* LiCs2RhCl6 [P-3m1]: ML-r²SCAN+rVV10 hole mass (in the ab plane) 6.3 m_e